Values estimated by a neural network for known or invented materials (not calculations):

Q: What does ML-r2SCAN shifted to the HSE06 gap give for ordered K$_{0.25}$Li$_{0.75}$NH$_2$ in No. 82?
A: The ideal PCE at 0.5 μm absorber thickness (direct transitions only) is 0.0 %.

Q: What does ML-r²SCAN give for CaZrSc2Co2As2P in P1?
A: The imaginary dielectric function ε$_2$(633 nm) is 14.3.

Q: What does ML-r²SCAN give for Ni$_2$Pd$_{13}$ in No. 2?
A: The magnetization M is 0.456 μB per atom.

Task: estimate the ML-r²SCAN result for TiSc$_2$Fe in No. 42.
Answer: imaginary part of the interband dielectric function at 2 eV 19.7

Task: estimate the ML-r²SCAN result for CsCd4P3 in R-3m.
Answer: stiffness matrix element C$_{13}$ 20 GPa

Q: What does ML-r²SCAN give for Al$_6$MnO$_{12}$ in No. 2?
A: The maximum phonon gap is 5 cm⁻¹.

Q: What does ML-r²SCAN give for Zn$_3$AlAs$_3$ in No. 62?
A: The hole effective mass along the c axis is 0.68 m₀.

Q: What does ML-r2SCAN with HSE06 band edges give for a film of Ta$_2$Ni on ZnO(000$\bar{1}$) (remark: this method failed a lab check)?
A: The Φ$_{Bp}$ is 2.45 eV.

Q: What does ML-r²SCAN give for Co$_5$Si$_3$ in No. 140?
A: The elastic modulus is 246 GPa.

Q: What does ML-r²SCAN give for Na$_3$MoO$_4$F in No. 129 (at a temperature of 300 K)?
A: The isochoric heat capacity per unit volume is 2.39 MJ/(m³ K).

Q: What does ML-r2SCAN, of the electrons alone, at long wavelengths give for Ag$_2$BeSnSe$_4$ in No. 88?
A: The birefringence is 0.037.

Q: What does ML-r²SCAN give for Zr$_6$AlSn in No. 11 (remark: probably metallic, and in good metals electrons carry most of the heat)?
A: The minimum lattice thermal conductivity κ$_{min}$ is 0.702 W/(m K).

Q: What does ML-r2SCAN with HSE06 band edges give for a film of Au$_3$Cu on Si(100), with Al segregation (remark: this method failed a lab check)?
A: The Φ$_{Bp}$ is 0.50 eV.

Task: estimate the ML-r2SCAN+U result for FeCu2PO6 in P1 (at 300 K).
Answer: median lifetime of the phonons responsible for heat conduction 5.1 ps

Q: What does ML-HSE06 + spin-orbit coupling give for In0.1875Al0.125Ga0.6875As0.375P0.625/AlAs on GaP0.9375Sb0.0625(001)?
A: The estimated band gap E$_g$ of In$_{0.1875}$Al$_{0.125}$Ga$_{0.6875}$As$_{0.375}$P$_{0.625}$ is 1.89 eV.

Q: What does ML-HSE give for CuTaO3 in R-3c?
A: The refraction index is 2.49.